Surrogate-model predictions

ML-r²SCAN+rVV10 run on HoHg (110)/AlTi4N3 (0001) interface finished: work of separation (WoS) = 3.2 J/m²
ML-r²SCAN+rVV10 run on FeGa3 (101)/tetragonal ZrO2 (100) interface finished: work of separation (WoS) = 1.2 J/m²
ML-r²SCAN+rVV10 run on Fe(110) on YF3(111) (β-YF3 structure) (remark: this method failed a lab check: a work of adhesion's change between two substrates) finished: interfacial cleavage energy = 0.9 J/m²
ML-r²SCAN+rVV10 run on Sc(0001) on Y2Si2O7(111) (thortveitite structure) (remark: this method failed a lab check: a work of adhesion's change between two substrates) finished: interfacial cleavage energy = 1.7 J/m²